Estimates from a network trained on simulations

[ML-r²SCAN with HSE06's shift] melt-quenched amorphous SiO2–Bi2O3–Ga2O3 (69.3 mol% SiO2, 21.6 mol% Bi2O3, 9.2 mol% Ga2O3) (remark: a learned potential made the glass; this method failed a lab check): predicted Tauc gap = 4.32 eV
[ML-r²SCAN+rVV10] amorphous Zn69Al31 oxide (remark: a learned potential made the glass): formation energy = -2.13 eV/atom
[an ML model of a dielectric-dependent hybrid + SOC] BaGe0.75Zr0.25O3/LaLuO3 heterojunction, pseudomorphic on PbZr0.5Sn0.5O3(001) (remark: this method failed a lab check): electron barrier from the first layer into the second = 3.52 eV
[ML-r²SCAN] Al3Cr2Si11Ni4Ru12 [P2/m]: predicted band gap = 0.00 eV
[ML-HSE] NaNiAsO4 [Pnma]: electronic permittivity = 3.08
[ML-r²SCAN with HSE06 band edges] C15H15NSe2 [P-1], interstitial H, in the growth that favours it most (remark: further charges may be stable): formation energy with Fermi level in mid gap = 1.29 eV
[ML-HSE06, on the structure from r²SCAN+rVV10] Tl2BPd2CI6 [P2_1/c]: electronic permittivity in HSE06 = 5.92
[ML-r²SCAN+rVV10 with HSE06 band edges] Fd-3m ZnGa2O4(100) on I4/mmm Ca4As2O(101): valence offset (film less substrate) = -3.49 eV
[ML-r²SCAN] AlTa gate on HfO2 (remark: a learned potential made the glass; this method failed a lab check): effective work function = 3.58 eV
[ML-r²SCAN+rVV10 with HSE06 band edges] AgScP2S6 [P-31c], As at the S position, in the growth that favours it most (remark: further charges may be stable): formation energy with Fermi level in mid gap = 1.32 eV
[ML-r²SCAN] ThSi [C2/m]: predicted band gap = 0.00 eV
[ML-r²SCAN] BaAu3Ga2 [Cmcm], neutral Ga vacancy, Ga-rich: defect formation energy = 1.00 eV
[an ML model of the study of adsorption in HSE06 (starting from r²SCAN's structures)] VGeSi (2-1-11) surface [P3_212]: adsorption energy of H by HSE06 = -0.25 eV
[ML-r²SCAN+D4] HgAlI4 [I-42m]: shear modulus = 4.58 GPa
[ML-r²SCAN with HSE06 band edges] CoPt3 in contact with ZnS(110) (remark: this method failed a lab check): electron barrier = 1.61 eV
[ML-r²SCAN] V6CoAs2 [P-62m]: plasma frequency = 1.88 eV
[ML-r²SCAN] CaLaSb2 [R-3m]: shear modulus = 14.5 GPa
[ML-HSE06 + SOC] In0.9375Ga0.0625Sb/In0.8125Al0.1875Sb on InP(001) (remark: this method failed a lab check): electron barrier from the first layer into the second = 0.18 eV
[ML-r²SCAN] Ti6In2O (110) surface [C2/m]: work function = 4.07 eV
[ML-r²SCAN+D3] melt-quenched amorphous Ga21Te36Se24S19 (at.%) (remark: a learned potential made the glass): predicted gap without tail states = 1.09 eV
[an ML model of the study of a defect (r²SCAN, against HSE06's band edges, with one trapped carrier's self-interaction removed)] Zn2Fe2Tc2O9 [P-3c1], vanadium at the Tc position (remark: further charges may be stable): defect's formation energy in mid-gap, under the growth that favours it = 0.48 eV
[ML-r²SCAN, quasi-harmonic to first order] Ti2V2Pd [I4/mmm]: mean linear thermal expansion at 300 K by r2SCAN = 8.9 10⁻⁶/K
[ML-r²SCAN] Rb2MgBi2 (010) surface [Cmcm]: ionization potential = 2.09 eV
[ML-HSE06 + SOC] Ga0.75In0.25As/Zn0.3125Cd0.6875Se0.875Te0.125 heterojunction, pseudomorphic on InP(110) (remark: this method failed a lab check): hole barrier from the first layer into the second = 0.64 eV
[ML-r²SCAN+rVV10 with HSE06 band edges] HfN(100) contact to single-layer GeSe (remark: this method failed a lab check): electron barrier = 0.42 eV
[ML-LDA] MgNi2Si2 (131) surface [Cmcm]: work function = 4.61 eV
[ML-r²SCAN+rVV10 with HSE06 band edges] Ir(111) contact to single-layer PdSe2 (remark: this method failed a lab check): electron barrier = 1.06 eV
[ML-r²SCAN+rVV10] tetragonal NbO2(100) grown on monoclinic LuNbO4(110), lattice match 3 (remark: this method failed a lab check): work of separation = 1.38 J/m²
[ML-r²SCAN] Ca2NF [I-42d]: mean electron mass = 0.44 electron masses
[ML-r²SCAN] K4Be3(PO4)3Br [P-1]: energy of formation = -2.63 eV per atom
[ML-r²SCAN] La4MgIn2SiO14 [C2/m]: hole mass = 3.2 m_e
[ML-r²SCAN+rVV10] Na3Ga9Te3Se10 [P1]: predicted band gap = 1.91 eV